At the ML-r2SCANh level, GdB2O5H (P2_1/c) shows a static relative permittivity of 9.8.